# Properties predicted by machine learning for materials that may not exist (not calculations)

crystal & space group & case & functional & remark & result \\
\hline
CaHfN$_{2}$ & I4$_{1}$/amd & - & ML-r²SCAN & - & isotropic average of the lattice thermal conductivity tensor at 300 K without isotopic disorder (phonon Boltzmann equation, r2SCAN meta-GGA) 8.8 W/m-K \\
Zn$_{2}$SiO$_{4}$ & Pnma & zinc-site neodymium & ML-r2SCAN with HSE06 band edges & further charges may be stable; 4f levels left out & ε(1+/0) − E$_{v}$ 4.58 eV \\
glassy (In$_{2}$O$_{3}$)$_{0.527}$(Ga$_{2}$O$_{3}$)$_{0.291}$(ZnO)$_{0.182}$ & - & - & ML-r2SCAN+rVV10 & a learned potential made the glass & density (d) 6.30 g/cm3 \\
Cs$_{3}$Mo$_{2}$O$_{8}$ & P$\bar{3}$ & (10$\bar{1}$1) surface plane, from the bulk band edges & ML-HSE06 & - & VBM depth below vacuum 6.79 eV \\
monoclinic CaAsLaO5 & C2/c & - & ML-HSE06 & - & ε$_{∞}$ 3.20 \\
Pb$_{31}$FeSe$_{32}$ & I222 & - & ML-r2SCAN+rVV10 & - & hole eff. mass 1.48 mₑ \\
glassy Si$_{0.53}$Ba$_{0.47}$O$_{0.161}$N$_{0.913}$ & - & - & ML-r²SCAN & a learned potential made the glass & ε(0) 13.6 \\
glassy (SiO$_{2}$)$_{0.624}$(Ta$_{2}$O$_{5}$)$_{0.274}$(MgO)$_{0.102}$ & - & - & an ML model of a learned potential & - & mass per unit volume 4.43 g/cm3 \\
In$_{0.375}$Al$_{0.625}$As$_{0.5625}$P$_{0.4375}$/In$_{0.4375}$Al$_{0.4375}$Ga$_{0.125}$As$_{0.375}$P$_{0.125}$Sb$_{0.5}$ interface, coherently strained to (110)-oriented ZnTe & - & - & ML-HSE06+SOC & this method failed a lab check & conduction-band offset (In$_{0.4375}$Al$_{0.4375}$Ga$_{0.125}$As$_{0.375}$P$_{0.125}$Sb$_{0.5}$ minus In$_{0.375}$Al$_{0.625}$As$_{0.5625}$P$_{0.4375}$) 0.18 eV \\
ordered Cs$_{0.5}$K$_{0.5}$Ca$_{4}$SnGe & Fm$\bar{3}$m & - & ML-r2SCAN+rVV10 & - & predicted E$_{gap}$ 0.66 eV \\
Nb(100)/single-layer ZrNCl & - & - & ML-r2SCAN+rVV10 & - & W$_{ad}$ (unrelaxed) 1.17 J m⁻² \\
ZrTi2O6 & P1 & - & ML-r2SCAN+U & - & bulk modulus 179 GPa \\
YSc3O6 & P21/m & Zr on Y's site & ML-HSE06 & further charges may be stable & ε(1+/0) − E$_{v}$ 4.03 eV \\
CaMgGe$_{3}$P$_{3}$S$_{11}$ & Cm & sulfur-site antimony & ML-HSE06 & further charges may be stable & ε(0/1-) − E$_{v}$ 1.15 eV \\
In$_{x}$Ga$_{1-x}$As (x = 0.875)/Al$_{0.625}$Ga$_{0.375}$As$_{0.75}$Sb$_{0.25}$ interface, coherently strained to (110)-oriented Al$_{0.6875}$Ga$_{0.3125}$Sb & - & - & ML-HSE06+SOC & this method failed a lab check & valence-band offset (In$_{0.875}$Ga$_{0.125}$As minus Al$_{0.625}$Ga$_{0.375}$As$_{0.75}$Sb$_{0.25}$) -0.11 eV \\
Ho3Co4Zn4 & Immm & (121) surface & ML-r²SCAN & - & E$_{surf}$ 1.40 J m⁻² \\
Au(001) on a LiF(110) substrate & - & - & ML-r2SCAN+rVV10 & this method failed a lab check & work of separation W$_{sep}$ 0.51 J m⁻² \\
CaMg$_{3}$Cu$_{8}$Ag$_{5}$As$_{2}$ & C2/m & - & ML-r²SCAN & - & predicted E$_{gap}$ 0.00 eV \\
CaBiSiFeO$_{6}$ & Pc & at a temperature of 300 K & ML-r2SCAN+U & - & lattice thermal conductivity without isotope scattering 2.13 W/m-K \\
Ni8SbW15O32 & C2/m & - & ML-r2SCAN+U & - & formation energy -1.54 eV/atom \\
glassy Ge$_{16}$Si$_{47}$Te$_{11}$Se$_{26}$ (at.%) & - & - & ML-r2SCAN with HSE06's shift & a learned potential made the glass; this method failed a lab check & predicted Tauc gap energy E$_{T}$ 1.12 eV \\
TlY$_{3}$N$_{2}$ & P6$_{3}$/mmc & (10$\bar{1}$0) surface plane & ML-r²SCAN & - & E$_{surf}$ 1.10 J m⁻² \\
Pb4MgS5 & I4/m & (310) surface & ML-r²SCAN & - & VBM depth below vacuum 4.65 eV \\
Fe(110) on N-ended Ta2N(0001) (ε-Fe2N structure) & - & - & ML-r2SCAN+rVV10 & this method failed a lab check & work of separation W$_{sep}$ 3.42 J m⁻² \\